HgGa5As5Se5S2 (Cm), (010) face by ML-r2SCAN+D4 => ionization energy 5.62 eV